Estimates, from a fitted model

Columns: ML-estimated linear coefficient of thermal expansion [10⁻⁶/K]; ML-estimated atomic volume Ω [Å³]; ML-estimated polycrystalline shear modulus [gigapascals]; ML-estimated Debye temperature Θ_D [kelvin]; ML-estimated hardness [GPa]
Zr0.75Nb0.25C0.96 = 7.6 12.57 186 714 27
Pt2PdLa2 = 12.5 22.1 30.8 188 4.0
PdCa2O3 = 10.2 13.20 68 498 7.6
GaMg6As5 = 14.1 22.1 29.3 324 3.2
Ca5Cl2O4 = 16.0 17.07 42.7 462 2.5
ErS12 [Fm-3m] = 21.9 25.7 8.0 195 1.2
TiGe = 11.1 16.14 77 473 8
Te0.02WS1.98 = 7.0 17.88 42.2 252 6.7
LiYbTe2O8 = 9.4 12.23 51 401 7.0
La4S3O4 = 12.1 19.73 38.7 324 4.8
Y1.92Sc0.08O3 = 8.5 14.81 67 497 9
Cs2La1.2Y0.8Ti3O10 = 12.6 14.28 54 398 6.1
Sn0.44Al0.56O2 = 5.3 10.24 112 657 13
TlRb5S4 = 29.0 34.5 7.7 147 0.73
Pt0.68Rh0.32 = 8.8 14.60 95 308 0.8
WO13 = 32.1 14.90 8.5 210 1.6